cubic Pd₃Sn(100) on a tetragonal CuPN₂(101) substrate, fit 2 | ML-r2SCAN+rVV10 with HSE06 band edges (remark: this method failed a lab check) | p-type Schottky barrier: 1.19 eV